Surrogate-model predictions for possibly hypothetical materials:

We ran ML-DFT (r2SCAN) on a-Ni0.47Si0.14B0.39 (remark: a learned potential made the glass; the modulus is about 15% above a fully relaxed glass's) and found that its Young's modulus is 173 GPa. When a-Si0.45P0.38Zn0.09La0.08O2.06 is calculated with ML-r2SCAN+rVV10 (remark: a learned potential made the glass), the Young's modulus is 56 GPa. We ran ML-r2SCAN+rVV10 on amorphous scandium yttrium lanthanum oxynitride (Y/(Sc+Y+La) = 0.17, La/(Sc+Y+La) = 0.1, N/(N+O) = 0.12) (remark: a learned potential made the glass) and found that its Young's modulus is 125 GPa. When a-Ni0.1Ir0.1C0.57H0.23 (ρ = 2.918 g/cm³) is calculated with ML-r2SCAN+rVV10 (remark: a learned potential made the glass), the Young's modulus is 425 GPa. When amorphous Si78H22 oxynitride with 29% N is calculated with ML-r2SCAN+rVV10 (remark: a learned potential made the glass), the Young's modulus is 101 GPa. We ran ML-r2SCAN+rVV10 on amorphous Si41Zr30La29 oxide (remark: a learned potential made the glass) and found that its Young's modulus is 88 GPa. We ran ML-r2SCAN+rVV10 on amorphous Te37Bi30Ti26Al7 oxide (remark: a learned potential made the glass) and found that its Young's modulus is 56 GPa. When amorphous In64Sn18Ba18 oxide is calculated with ML-r2SCAN+rVV10 (remark: a learned potential made the glass), the Young's modulus is 87 GPa. When amorphous hafnium lanthanum oxynitride (La/(Hf+La) = 0.43, N/(N+O) = 0.07) is calculated with ML-r2SCAN+rVV10 (remark: a learned potential made the glass), the Young's modulus is 109 GPa. We ran ML-r2SCAN+rVV10 on a-K0.46Si0.44P0.07Li0.03O1.3 (remark: a learned potential made the glass) and found that its Young's modulus is 33 GPa. We ran ML-r2SCAN+rVV10 on a-B-H-N-Si (23 at.% H, 19 at.% N and 8 at.% Si, balance B, ρ = 1.543 g/cm³) (remark: a learned potential made the glass) and found that its Young's modulus is 72 GPa. When amorphous Ta37Si32Ti31 oxide is calculated with ML-r2SCAN+rVV10 (remark: a learned potential made the glass), the Young's modulus is 82 GPa. When a-Zn0.49Sn0.21Al0.15In0.15O1.36 is calculated with ML-r2SCAN+rVV10 (remark: a learned potential made the glass), the Young's modulus is 111 GPa. When amorphous Zn15Ge85 is calculated with ML-r2SCAN+rVV10 (remark: a learned potential made the glass), the Young's modulus is 78 GPa. When a-Si0.58Zn0.3B0.12O1.64 is calculated with ML-r2SCAN+rVV10 (remark: a learned potential made the glass), the Young's modulus is 58 GPa. We ran ML-r2SCAN+rVV10 on amorphous aluminum titanium silicon zirconium oxynitride (Ti/(Al+Ti+Si+Zr) = 0.31, Si/(Al+Ti+Si+Zr) = 0.15, Zr/(Al+Ti+Si+Zr) = 0.14, N/(N+O) = 0.19) (remark: a learned potential made the glass) and found that its Young's modulus is 143 GPa. When amorphous Fe0.79Si0.21 alloy (ρ = 3.146 g/cm³) is calculated with ML-r2SCAN+rVV10 (remark: a learned potential made the glass), the Young's modulus is 285 GPa. When amorphous Si66Ni21H13 at 2.672 g/cm³ is calculated with ML-r2SCAN+rVV10 (remark: a learned potential made the glass), the Young's modulus is 140 GPa. When a-Te0.77Al0.19Nb0.04O1.93 is calculated with ML-r2SCAN+rVV10 (remark: a learned potential made the glass), the Young's modulus is 50 GPa. When a-W0.74Sc0.26O2.61 is calculated with ML-r2SCAN+rVV10 (remark: a learned potential made the glass), the Young's modulus is 44 GPa. We ran ML-DFT (r2SCAN) on amorphous Co58Si20B15Zr7 (remark: a learned potential made the glass; the modulus is about 15% above a fully relaxed glass's) and found that its Young's modulus is 185 GPa. When amorphous Fe66B21Al13 is calculated with ML-DFT (r2SCAN) (remark: a learned potential made the glass; the modulus is about 15% above a fully relaxed glass's), the Young's modulus is 171 GPa. When amorphous Ta78Nb22 oxide is calculated with ML-r2SCAN+rVV10 (remark: a learned potential made the glass), the Young's modulus is 86 GPa. When a-Zr0.83Al0.11Hf0.06O1.95 is calculated with ML-r2SCAN+rVV10 (remark: a learned potential made the glass), the Young's modulus is 142 GPa.